ML-r2SCAN+rVV10 gives F-43m GaN(110) on R-3c Cr2O3(01-12), fit 2 (remark: this method failed a lab check) a work of separation (WoS) of 2.0 J m⁻².